Calculated results with some random noise added

- β-trisilicon tetranitride, defect pair of carbon at the silicon position and hafnium at the silicon position (CSi–HfSi): approximate HSE06 acceptor level (0/-1) below Ec 2.58 eV